Estimated by a model fitted to DFT

Formula	Functional	Remark	Work of separation [J/m²]
hexagonal HfB2(0001) on top of cubic MgCu2(111)	ML-predicted r²SCAN+rVV10	-	4.09
hexagonal YSi2(10-10) on top of cubic MgAu(111)	ML-predicted r²SCAN+rVV10	-	1.91
tetragonal MnPt(101) on top of hexagonal AlTi4N3(0001)	ML-predicted r²SCAN+rVV10	-	4.57
trigonal Ge2Sb2Te5(0001) on top of tetragonal GdVO4(100)	ML-predicted r²SCAN+rVV10	-	0.3
cubic HoS(100) on top of tetragonal YSi2(103)	ML-predicted r²SCAN+rVV10	-	1.19
Fm-3m Ni(100) on C2/m Nb6C5(11-1)	ML-predicted r²SCAN+rVV10	-	3.58
Be(0001) on HfGeO4(001) (scheelite structure)	ML-predicted r²SCAN+rVV10	this method failed a lab check: a work of adhesion's change between two substrates	1.28
K(110) on Ti-ended PbTiO3(100) (tetragonal perovskite structure)	ML-predicted r²SCAN+rVV10	this method failed a lab check: a work of adhesion's change between two substrates	1.08
monoclinic As2S3(010) on top of tetragonal CdSnP2(110)	ML-predicted r²SCAN+rVV10	-	0.35
rhombohedral TeO3(01-12) on top of rhombohedral AlF3(01-12)	ML-predicted r²SCAN+rVV10	-	2.46
orthorhombic CoB(210) on top of tetragonal HfSiS(001)	ML-predicted r²SCAN+rVV10	-	0.99
Fd-3m LaRh2(100) on Pm-3n W(100)	ML-predicted r²SCAN+rVV10	-	4.64
F-43m InSb(111)B on P-3m1 Mg3Sb2(10-11)	ML-predicted r²SCAN+rVV10	-	0.87
P4/nmm BaZrN2(001) on Fm-3m Li2Se(110)	ML-predicted r²SCAN+rVV10	-	0.69
cubic MgAl2O4(100) on top of tetragonal AgLaOS(102)	ML-predicted r²SCAN+rVV10	-	1.74
orthorhombic Co2Si(001) on top of cubic MgRh2O4(110)	ML-predicted r²SCAN+rVV10	this method failed a lab check: work of separation	3.33
C2 Ni5Ge3(100) on Pm-3m MgPd(110)	ML-predicted r²SCAN+rVV10	-	2.74
orthorhombic ZrSi2(021) on top of tetragonal Hf2Ge(211)	ML-predicted r²SCAN+rVV10	-	3.13
TaN-terminated Ta2N(−12−11)/Ce(111) interface	ML-predicted r²SCAN+rVV10	this method has passed no lab check, and failed one on pairs that react	3.11
P6/mmm AlB2(0001) on Pm-3m Ti3InN(111)	ML-predicted r²SCAN+rVV10	-	5.47
orthorhombic TiGe2(111) on top of monoclinic HfS3(001)	ML-predicted r²SCAN+rVV10	this method failed a lab check: work of separation	0.31
tetragonal CoPt(101) on top of tetragonal Hf2Si(211)	ML-predicted r²SCAN+rVV10	-	4.27
rhombohedral Ni3C(01-12) on top of cubic Na(111)	ML-predicted r²SCAN+rVV10	-	1.68
cubic CuS2(110) on top of orthorhombic LaScO3(001)	ML-predicted r²SCAN+rVV10	this method failed a lab check: work of separation	1.37